Compound & Space group & Theory & αh \\
\hline
Al2TiS5 & Cmc21, No. 36 & ML-r2SCAN & 1.6 \\
ordered Mg0.2Hg0.4Cd0.4Te & Cm, No. 8 & ML-r2SCAN+rVV10 and r2SCAN & 0.8 \\
C15H18NOP & P21 & ML-r2SCAN+rVV10 and r2SCAN & 3 \\
LuSCl & P4/nmm, No. 129 & ML-r2SCAN+rVV10 and r2SCAN & 2.5 \\
NaTiAlCdF10 & Pmm2, No. 25 & ML-r2SCAN & 15 \\
Ca2OS & Pmmn, No. 59 & ML-r2SCAN & 3.1 \\
C11H21N3 & Cc & ML-r2SCAN & 7 \\
HoAgTe2 & P-421m, No. 113 & ML-r2SCAN+rVV10 and r2SCAN & 0.8 \\
HoAgSe2 & P-421m, No. 113 & ML-r2SCAN+rVV10 and r2SCAN & 1.2 \\
Mg(HSO4)2 & P21/c, No. 14 & ML-r2SCAN & 9 \\
AlNb(PO4)2(SO4) & Cc, No. 9 & ML-r2SCAN & 6 \\
Co6BiAl(GaO3)6 & R-3, No. 148 & ML-r2SCAN & 5 \\
Sb2Mo3O12 & Pbcn & ML-r2SCAN & 6 \\
CsInW2O8 & P-3m1 & ML-r2SCAN & 9 \\
KSc3Ta2W2O16 & P2/c & ML-r2SCAN & 7 \\
NaDy5B3O6F13 & Imm2, No. 44 & ML-r2SCAN & 13 \\
CaZnSe2 & P2, No. 3 & ML-r2SCAN & 1.9 \\
Sr2V2O7 & C2/m, No. 12 & ML-r2SCAN & 6 \\
Na2Mg(CO3)2 & R-3m & ML-r2SCAN & 8 \\
FeP2 & Pnnm, No. 58 & ML-r2SCAN & 0.5 \\
Ba4Te3O & R-3m, No. 166 & ML-r2SCAN+rVV10 and r2SCAN & 2.5 \\
P2SeS2 & P21/c & ML-r2SCAN+rVV10 and r2SCAN & 0.5 \\
Sr2BiTaO6 & C2/m, No. 12 & ML-r2SCAN & 2.5 \\
ordered NaBiTe0.5S1.5 & I41/amd, No. 141 & ML-r2SCAN+rVV10 and r2SCAN & 1.4 \\
Sr5CaSe6 & C2/m & ML-r2SCAN+rVV10 and r2SCAN & 2.1 \\
Rb6U2In2PbS11 & P-3, No. 147 & ML-r2SCAN & 8 \\
GaYN2 & I-42d, No. 122 & ML-r2SCAN & 1.3 \\
Ac5Fe3O12 & P21, No. 4 & ML-r2SCAN & 6 \\
Ba3Al2InF15 & P21, No. 4 & ML-r2SCAN & 30 \\
Zn2WO4(SeO3) & P21, No. 4 & ML-r2SCAN & 7 \\
Tl6Si3SnAsF25 & P-1 & ML-r2SCAN+rVV10 and r2SCAN & 18 \\
BaSr3ZnS5 & Cmmm, No. 65 & ML-r2SCAN+rVV10 and r2SCAN & 2.7 \\